Formula, Symmetry, Case, Method, Remark, Result
RbKAl₂Cl₈, R3̄, -, ML-r2SCAN+rVV10, -, E_f -2.10 eV/atom
Hf7Ga3, C2/m, -, ML-r²SCAN, -, compression modulus 119 GPa
amorphous Y6Se78S16, -, -, ML-r2SCAN+rVV10, a learned potential made the glass, formation energy E_f -0.05 eV/atom
Pr₂Cd₃Sb₄, Pnma, -, ML-r2SCAN+rVV10, -, E_f -0.68 eV/atom
Ba₂MgTeO₆(001) surface, P1̄, -, ML-r2SCAN+U+rVV10, -, ionization energy 4.46 eV
amorphous Ca68Si32 oxynitride with 31% N, -, -, ML-r2SCAN with HSE06's shift, a learned potential made the glass; this method failed a lab check, predicted Tauc gap 4.01 eV
Cu₂HfO₃, C2, -, ML-r²SCAN, -, "average lattice thermal conductivity κ_L at 300 K without isotope scattering (Boltzmann transport equation, r2SCAN) 3.4 W/(m K)"
non-crystalline Zn₂₄.₇Ga₁₁.₂In₉O₅₅.₁, -, -, ML-r2SCAN+rVV10, a learned potential made the glass, modulus of elasticity in tension 98 GPa
InGa₃Sb₄, P4̄3m, interstitial H atom, "an ML model of the study of a defect (r2SCAN+rVV10, against HSE06's band edges)", further charges may be stable, E_f(defect) at E_F = (E_V + E_C)/2 for the most favorable chemical potentials 1.94 eV
RbAuS₃, C2/c, -, ML-r2SCAN+rVV10, without LO-TO splitting, highest-frequency Γ mode without LO–TO splitting 470 cm^-1
"hexagonal Co(0001)/rhombohedral RbDyO₂(101̄4) stack, lattice match 2", -, -, ML-r2SCAN+rVV10, this method failed a lab check, work of separation 0.98 J/m²
AgGa5S8, P-42m, (001) surface, ML-r²SCAN, -, γ_surf 0.33 J/m²